# Approximate values from a learned model for real and hypothetical materials

Within ML-DFT-r2SCAN, a dilute Ge solute in Sn (I41/amd) is found to have a ΔH_sol (elemental solute reference) of 0.47 eV.
Within ML-r2SCAN+rVV10, an isolated Ag solute atom in C (P6_3/mmc) is found to have a ΔH_sol (elemental solute reference) of 7.61 eV.
Within ML-DFT-r2SCAN, an isolated Br solute atom in Ta (Im-3m) is found to have a ΔH_sol (elemental solute reference) of 1.00 eV.
Within ML-DFT-r2SCAN, an isolated Al solute atom in Hf (P6_3/mmc) is found to have a ΔH_sol (elemental solute reference) of -0.63 eV.
A dilute Zr solute in Au (I41/amd) was studied in ML-DFT-r2SCAN, where its ΔH_sol (elemental solute reference) equals -1.80 eV.
An isolated Cr solute atom in body-centered cubic V was studied in ML-DFT-r2SCAN, where its ΔH_sol (elemental solute reference) equals -0.02 eV.
An isolated Mg solute atom in fcc Al was studied in ML-DFT-r2SCAN, where its ΔH_sol (elemental solute reference) equals 0.29 eV.
A dilute Pt solute in W (Im-3m) was studied in ML-DFT-r2SCAN, where its ΔH_sol (elemental solute reference) equals 0.93 eV.
Within ML-DFT-r2SCAN, an isolated Co solute atom in fcc Pt is found to have a ΔH_sol (elemental solute reference) of -0.65 eV.
Within ML-DFT-r2SCAN, an isolated Ti solute atom in Mn (Im-3m) is found to have a ΔH_sol (elemental solute reference) of -0.40 eV.